| formula | symmetry | method | remark | result |
|---|---|---|---|---|
| stack with W oxide between amorphous SiO2 and amorphous HfO2 | - | ML-r²SCAN | a learned potential made the glass; this method failed a lab check; the HfO2 is largely crystalline | V_t shift -0.222 V |
| UP2O6 | C2/m | ML-r²SCAN+D4 | - | bulk modulus B_0 66 GPa |